# Properties predicted by machine learning for known or invented materials

- Immm Rb2PtS2(001) on P-3m1 SnSe2(0001): ML-r²SCAN+rVV10 with HSE06 band edges valence offset (film less substrate) 0.58 eV
- ZnSrBa3O5 (P6_3): ML-r²SCAN predicted band gap 2.98 eV
- CoPtB (Fdd2): ML-r²SCAN formation energy -0.17 eV per atom
- amorphous As10Si8Sb4Se78: ML-r²SCAN with HSE06's shift (remark: a learned potential made the glass; this method failed a lab check) predicted Tauc gap 1.54 eV
- (010)-oriented MgLi2SiTe3Se surface (Pna2_1), from the bulk band edges: ML-HSE ionization energy 6.00 eV
- F-terminated diamond(110) contacted by Ti3Pt5: ML-r²SCAN with HSE06 band edges (remark: this method failed a lab check) electron barrier 0.85 eV
- SnTiTa2 (C2/m): ML-r²SCAN plasma frequency 2.71 eV
- a-La0.49Hf0.33Zr0.18O0.82N0.62: ML-r²SCAN (remark: a learned potential made the glass) static dielectric constant 25.7
- parkerite-type Bi2Pd3Se2: ML-r²SCAN predicted band gap 0.00 eV
- K0.5Ag0.5Nb0.75Sb0.25O3/lanthanum scandate heterojunction on PbSnO3(001): an ML model of a dielectric-dependent hybrid with spin–orbit coupling (remark: this method failed a lab check) electron barrier from the first layer into the second 3.07 eV
- CsYBeF6 (P21/m): ML-r²SCAN bulk modulus 53 GPa
- SnZnP2 (I-42d), Ga on the Zn site, growth conditions most conducive to defect formation: ML-r²SCAN with HSE06 band edges (remark: further charges may be stable) formation energy with Fermi level in mid gap 0.20 eV
- monolayer BiOBr on ZrTe2: ML-r²SCAN+rVV10 with HSE06 band edges (remark: this method failed a lab check) electron barrier 0.13 eV
- ZrSc2TiF14 (Pc): ML-r²SCAN static dielectric constant 9.8
- BiGaIr2Zr2 (I-42d), Pb on the Bi site: ML-r²SCAN with HSE06 band edges (remark: further charges may be stable) transition level above valence band (0/-1) 0.00 eV
- Sr6BiRhB6O18 (R-3), O vacancy defect: ML-DD-RSH-CAM (remark: further charges may be stable) transition level above valence band (+1/0) 4.42 eV